Estimates, from a fitted model

For each compound: ML-estimated band gap [electronvolts]; ML-estimated thermal conductivity [W/mK]; ML-estimated mean atomic volume [Å³]; ML-estimated bulk modulus B [GPa]
KZrVO5 is 2.83, 2.60, 15.49, 61
ZnAg2GeSe4 is 1.61, 0.59, 24.4, 51
Sr2SiS3.4Te0.6 is 2.95, 0.95, 25.5, 43.8
K4PbSe3 is 1.91, 1.00, 34.9, 17.3
LiSbS3 is 1.94, 1.54, 22.0, 28.1
ZrTlSbPbO6 is 2.77, 1.65, 14.71, 103
AgNbS7Se2 is 1.57, 1.29, 23.2, 21.4
Gd4GaBiS9 is 2.14, 0.79, 22.4, 67
Ca2.8Y1.2Bi3 is 0.23, 1.49, 31.4, 42.4
In0.85Ga0.15SiS3 is 2.52, 1.24, 22.9, 33.8
Tl6SBr4 is 2.08, 0.325, 32.8, 16.7
Zr0.98Sn0.02S2 is 1.79, 7.4, 22.6, 37.7
LiTa2NCl2O3 is 2.91, 2.62, 15.77, 67
Cd0.65Mn0.35Se is 2.24, 2.45, 27.0, 51
CaCr3O5 is 2.11, 5.0, 10.38, 171
Al0.8Ga0.2N is 5.32, 27.3, 10.63, 204
Sr0.04TePb0.96 is 0.37, 1.76, 33.4, 41.2
In0.11Ga0.89P is 2.24, 22.6, 20.9, 83
Ca0.8Sr0.2ZrSi2O7 is 6.43, 3.20, 12.59, 139
CdBiO3 (P-1) is 1.75, 1.86, 14.33, 113
Rb12CoCu2Te5O23 is 2.44, 1.42, 17.36, 49.4
V1.24P0.76O5 (Pmmn) is 2.55, 4.65, 12.09, 54
Ba4Sb3Se8Cl is 1.48, 0.56, 30.9, 31.6
Hg0.75Cd0.25Cr2S4 is 1.39, 2.51, 19.12, 94